Formula  Symmetry  Functional  Compression modulus [GPa]
NaLi7Be4Cd4Bi8  I-4m2, #119  ML-r²SCAN+rVV10  41
uranium platinum germanide UPtGe2  Immm, #71  ML-DFT-r2SCAN  120
Ba-Zr-In compound BaZr10In14  P-1, #2  ML-DFT-r2SCAN  78
GeSeS  P-4, #81  ML-r²SCAN+rVV10  23